Output of a DFT surrogate for materials that may not exist (not first-principles results).

a-La0.73Mg0.27O1.365 by ML-r2SCAN+rVV10 (remark: a learned potential made the glass) -> mass per unit volume 5.7 g/cm^3
a-As17Se24Te42Y17 by ML-r2SCAN+rVV10 (remark: a learned potential made the glass) -> mass per unit volume 5.2 g/cm^3
amorphous Ta57La29Nb9Ti5 oxide by ML-r2SCAN+rVV10 (remark: a learned potential made the glass) -> mass per unit volume 7.0 g/cm^3
amorphous Al71Hf29 oxynitride with 39% N by ML-r2SCAN+rVV10 (remark: a learned potential made the glass) -> mass per unit volume 5.5 g/cm^3
amorphous Ge34In18S41Te7 by ML-r2SCAN+rVV10 (remark: a learned potential made the glass) -> mass per unit volume 4.5 g/cm^3
amorphous Si85Co15 oxynitride with 51% N by ML-r2SCAN+rVV10 (remark: a learned potential made the glass) -> mass per unit volume 3.0 g/cm^3
amorphous Ga23W77 by ML-r2SCAN+rVV10 (remark: a learned potential made the glass) -> mass per unit volume 16.1 g/cm^3
a-P0.86Sr0.14O2.29 by ML-r2SCAN+rVV10 (remark: a learned potential made the glass) -> mass per unit volume 2.8 g/cm^3